Properties predicted by machine learning for materials that may not exist (not first-principles results)

formula	functional	remark	work of separation [J/m²]
double-layer BiCl3	ML-r2SCAN+rVV10	this method failed a lab check	0.192
double-layer MgAl2Se4	ML-r2SCAN+rVV10	this method failed a lab check	0.234
double-layer SrCNTeCl(H2O)	ML-r2SCAN+rVV10	this method failed a lab check	0.476
bilayer HfTeS	ML-r2SCAN+rVV10	this method failed a lab check	0.278
double-layer HfNBr	ML-r2SCAN+rVV10	this method failed a lab check	0.254
double-layer MgBi2S4	ML-r2SCAN+rVV10	this method failed a lab check	0.305
bilayer LuSBr	ML-r2SCAN+rVV10	this method failed a lab check	0.220
double-layer Bi2TeSe2	ML-r2SCAN+rVV10	this method failed a lab check	0.291
double-layer AsOI	ML-r2SCAN+rVV10	this method failed a lab check	0.243
double-layer Mn(OH)2	ML-r2SCAN+rVV10	this method failed a lab check	0.568
double-layer TaSe3	ML-r2SCAN+rVV10	this method failed a lab check	0.381
double-layer PbSb2S4	ML-r2SCAN+rVV10	this method failed a lab check	0.290